These calculated values have been blurred a little, so none is exact

Calculations on Ge at the Zr position next to N at the O position in monoclinic zirconium oxide with approximate HSE06 hybrid DFT (remark: the host may rearrange around Ge_Zr–N_O(+7); Ge_Zr–N_O(+7) may not be converged; Ge_Zr–N_O(+5) has rearranged away from the named sites) yield a transition level above valence band (+7/+5) of 0.2 eV.
Calculations on a substitutional Be atom next to a substitutional O atom in diamond (carbon) with approximate HSE06 hybrid DFT yield a transition level above valence band (+1/0) of 0.25 eV.
With approximate HSE06 hybrid DFT, we obtain for Be at the Ga position next to Ca at the Ga position in monoclinic gallia (remark: the host may rearrange around Be_Ga–Ca_Ga(+1)) a transition level above valence band (+1/0) of 0.73 eV.
Calculations on La at the Al position next to an O vacancy in sapphire (aluminium oxide) with approximate HSE06 hybrid DFT yield a transition level above valence band (0/-1) of 6.77 eV.
With approximate HSE06 hybrid DFT, we obtain for B at the C position next to a C vacancy in 3C-carborundum (space group F-43m, cubic) a transition level above valence band (+1/0) of 1.72 eV.
With approximate HSE06 hybrid DFT, we obtain for La on Hf's site in HfSiO4 (space group I41/amd) a transition level above valence band (0/-1) of 0.79 eV.
Calculations on N at the O position next to an interstitial H atom in bixbyite indium sesquioxide (space group Ia-3, cubic) with approximate HSE06 hybrid DFT yield a transition level above valence band (+3/0) of 1.07 eV.
With approximate HSE06 hybrid DFT, we obtain for a substitutional Al atom next to a substitutional Au atom in Si (elemental silicon) a transition level above valence band (-1/-2) of 1.35 eV.
With approximate HSE06 hybrid DFT, we obtain for antisite B on the N sublattice next to a N vacancy in hexagonal boron nitride (remark: B_N–v_N(-1) has rearranged away from the named sites) a transition level above valence band (0/-1) of 3.63 eV.
With approximate HSE06 hybrid DFT, we obtain for Hf at the Si position next to antisite Si on the N sublattice in β-trisilicon tetranitride (remark: Hf_Si–Si_N(+4) may not be converged; Hf_Si–Si_N(+3) may not be converged) a transition level above valence band (+4/+3) of 0.41 eV.
Calculations on a Sb vacancy in GaSb (gallium(III) antimonide) with approximate HSE06 hybrid DFT (remark: v_Sb(-1) can rearrange into a lower defect; v_Sb(-2) can rearrange into a lower defect; v_Sb can rearrange into a lower defect; at or just beyond a band edge in HSE06) yield a transition level above valence band (-1/-2) of 0.81 eV.
Calculations on Al at the Ga position next to an O vacancy in InGaZnO4 (indium gallium zinc oxide) (space group P2/m, monoclinic) (alloy in an ordered configuration) with approximate HSE06 hybrid DFT yield a transition level above valence band (+2/0) of 2.41 eV.